Machine-learning estimates, not calculations

When I-42d silver gallium telluride (110) covered by Pm-3m NdZn(110) is calculated with ML-predicted r2SCAN+rVV10 (remark: this method failed a lab check: work of separation), the work of separation is 1.6 J/m². We ran ML-predicted r2SCAN+rVV10 on Cmcm Nb2B3(010) covered by P63/mmc Ta2GaC(0001) and found that its work of separation is 4.7 J/m². We ran ML-predicted r2SCAN+rVV10 on Pca21 cobalt sulfarsenide (100) covered by Fm-3m calcium oxide (100) and found that its work of separation is 0.6 J/m². When P42/mnm molybdenum dioxide (100) covered by R32 nickel subsulfide (21-31) is calculated with ML-predicted r2SCAN+rVV10, the work of separation is 0.4 J/m². When I4/mmm NbGa3(101) covered by Fm-3m indium monotelluride (110) is calculated with ML-predicted r2SCAN+rVV10, the work of separation is 1.5 J/m². We ran ML-predicted r2SCAN+rVV10 on P63mc zinc sulfide (10-10) [4H polytype] covered by I4/mcm Ir3Si(110) (remark: this method failed a lab check: work of separation) and found that its work of separation is 2.3 J/m². We ran ML-predicted r2SCAN+rVV10 on Pmmn Ag3Sn(001) on P63/mmc Hf(10-10) and found that its work of separation is 2.8 J/m². We ran ML-predicted r2SCAN+rVV10 on Pnma SrCaSi(100) covered by Im-3m tantalum(110) (remark: this method failed a lab check: work of separation) and found that its work of separation is 1.4 J/m². When P4/mbm Mo3B2(201) covered by Fd-3m NdMg2(110) is calculated with ML-predicted r2SCAN+rVV10, the work of separation is 3.2 J/m². When Fm-3m ceria(110) covered by I-42d silver indium selenide (101) is calculated with ML-predicted r2SCAN+rVV10, the work of separation is 0.5 J/m². We ran ML-predicted r2SCAN+rVV10 on Pnma Cr3C(010) covered by P-6m2 LiPd(0001) and found that its work of separation is 4.3 J/m². We ran ML-predicted r2SCAN+rVV10 on barium fluoride (111) (fluorite type) covered by palladium(111) (remark: this method failed a lab check: a work of adhesion's change between two substrates) and found that its work of separation is 0.7 J/m². We ran ML-predicted r2SCAN+rVV10 on Pnma Ca3SiO(001) covered by Pm-3m TiIr3(110) (remark: this method failed a lab check: work of separation) and found that its work of separation is 2.7 J/m². When Pm-3m BaNbO3(100) on Cmcm TiSi2(010) is calculated with ML-predicted r2SCAN+rVV10, the work of separation is 2.4 J/m². When P-6m2 molybdenum phosphide (10-11) covered by P4/mmm Sr2Nb5O9(001) is calculated with ML-predicted r2SCAN+rVV10, the work of separation is 2.1 J/m². We ran ML-predicted r2SCAN+rVV10 on I-4 ZnGa2Te4(100) on P63/mmc InGaO3(11-20) and found that its work of separation is 0.5 J/m². We ran ML-predicted r2SCAN+rVV10 on Pm-3m iron rhodium (110) covered by P-3m1 silver subfluoride (10-10) and found that its work of separation is 2.4 J/m². When Pnma dinickel germanide (001) covered by Pbam Y4C5(010) is calculated with ML-predicted r2SCAN+rVV10, the work of separation is 3.9 J/m². When P63/mmc ZrNi3(0001) covered by P63/mmc titanium(0001) is calculated with ML-predicted r2SCAN+rVV10, the work of separation is 4.6 J/m². When Cmcm zirconium disilicide (001) covered by P6/mmm scandium diboride (10-11) is calculated with ML-predicted r2SCAN+rVV10, the work of separation is 2.9 J/m². When R-3m PdCoO2(01-12) covered by Pm-3n Mo3Ge(110) is calculated with ML-predicted r2SCAN+rVV10, the work of separation is 3.2 J/m². When Fm-3m Pb(111) on Pm-3m CsBr(110) is calculated with ML-predicted r2SCAN+rVV10 (remark: this method failed a lab check: work of separation), the work of separation is 0.3 J/m². When F-43m ZnSe(111)A on Pnma SnSe(100) is calculated with ML-predicted r2SCAN+rVV10, the work of separation is 0.4 J/m². We ran ML-predicted r2SCAN+rVV10 on Pm-3m SrHg(111) covered by Fm-3m platinum(100) and found that its work of separation is 3.1 J/m². We ran ML-predicted r2SCAN+rVV10 on P213 PdGa(111) covered by I41md tantalum phosphide (101) and found that its work of separation is 3.1 J/m². When P21/m Ir4Si5(001) on P63/mmc Ta2AlC(0001) is calculated with ML-predicted r2SCAN+rVV10, the work of separation is 4.6 J/m². When P213 CoSi(111) on R-3m Ca2Pt3O8(0001) is calculated with ML-predicted r2SCAN+rVV10 (remark: this method failed a lab check: work of separation), the work of separation is 1.9 J/m². We ran ML-predicted r2SCAN+rVV10 on I4/mmm VNi3(101) covered by Pbcn divanadium carbide (111) and found that its work of separation is 5.1 J/m². When R-3m Ba3As2O8(01-12) covered by P4mm barium titanate (110) is calculated with ML-predicted r2SCAN+rVV10, the work of separation is 1.2 J/m². When Fm-3m CoSi2(110) on P2/c Lu2WO6(001) is calculated with ML-predicted r2SCAN+rVV10 (remark: this method failed a lab check: work of separation), the work of separation is 1.6 J/m². We ran ML-predicted r2SCAN+rVV10 on Re(0001) on CaSnO3(001) (orthorhombic perovskite structure) (remark: this method failed a lab check: a work of adhesion's change between two substrates) and found that its work of separation is 2.3 J/m². We ran ML-predicted r2SCAN+rVV10 on F-43m InP(110) on Fd-3m C(111) and found that its work of separation is 2.2 J/m².